Machine-learning estimates, not calculations

TaN (10-10) (P-6m2) grown on NiAs-type RhTe (10-11) | estimated r²SCAN+rVV10 | interface separation energy 1.38 J/m2
α-V₂C (010) grown on hexagonal BaAg₅ (0001) | estimated r²SCAN+rVV10 | interface separation energy 2.25 J/m2
Ag (111)/KMgF₃ (110) interface | estimated r²SCAN+rVV10 (remark: this method failed a lab check: a work of adhesion's change between two substrates) | work of interfacial separation per unit area 0.42 J/m2
cubic LaMg (111) grown on orthorhombic Cr₃C₂ (001) | estimated r²SCAN+rVV10 | interface separation energy 2.65 J/m2